{"compound": "Na3Bi3BAs4P9", "space_group": "P2_12_12_1", "system": "As vacancy (V_As)", "method": "ML-DD-RSH-CAM", "remark": "further charges may be stable", "trap level Et − Ev (+/0) [eV]": 0.7}
{"compound": "CaP7", "space_group": "P21/c", "system": "Ho on Ca's site", "method": "ML-r2SCAN+rVV10 with HSE06 band edges", "remark": "further charges may be stable; 4f levels left out", "trap level Et − Ev (+/0) [eV]": 1.6}
{"compound": "MgBi2O4 (magnesium bismuth oxide)", "space_group": "C2/m", "system": "interstitial Co (Co_i)", "method": "ML-DD-RSH-CAM", "remark": "further charges may be stable", "trap level Et − Ev (+/0) [eV]": 3.4}
{"compound": "lithium orthogermanate", "space_group": "Cmcm", "system": "Co incorporated on the Li sublattice (Co_Li)", "method": "ML-HSE", "remark": "further charges may be stable", "trap level Et − Ev (+/0) [eV]": 4.4}
{"compound": "cadmium germanium nitride", "space_group": "I-42d", "system": "Er incorporated on the Cd sublattice (Er_Cd)", "method": "ML-r2SCAN with HSE06 band edges", "remark": "further charges may be stable; 4f levels left out", "trap level Et − Ev (+/0) [eV]": 2.0}
{"compound": "CsRbSnS3", "space_group": "C2/m", "system": "Rb vacancy", "method": "ML-r2SCAN+rVV10 with HSE06 band edges", "remark": "further charges may be stable", "trap level Et − Ev (+/0) [eV]": 0.7}
{"compound": "CaSb2Ta2O9", "space_group": "Cmc2_1", "system": "O vacancy (V_O)", "method": "ML-r2SCAN with HSE06 band edges", "remark": "further charges may be stable", "trap level Et − Ev (+/0) [eV]": 3.5}
{"compound": "SSe5", "space_group": "C2", "system": "F incorporated on the Se sublattice (F_Se)", "method": "ML-HSE", "remark": "further charges may be stable", "trap level Et − Ev (+/0) [eV]": 0.4}
{"compound": "CdGeAsP", "space_group": "Cc", "system": "Sb on Ge's site", "method": "ML-r2SCAN with HSE06 band edges", "remark": "further charges may be stable", "trap level Et − Ev (+/0) [eV]": 1.0}
{"compound": "SiP4S8", "space_group": "F-43m", "system": "interstitial H (H_i)", "method": "ML-HSE", "remark": "further charges may be stable", "trap level Et − Ev (+/0) [eV]": 1.2}
{"compound": "FeGa2Se4 (iron gallium selenide)", "space_group": "P-3m1", "system": "interstitial Se (Se_i)", "method": "ML-HSE", "remark": "further charges may be stable", "trap level Et − Ev (+/0) [eV]": 0.4}
{"compound": "CrO3", "space_group": "P21/m", "system": "interstitial O", "method": "ML-HSE", "remark": "further charges may be stable", "trap level Et − Ev (+/0) [eV]": 1.7}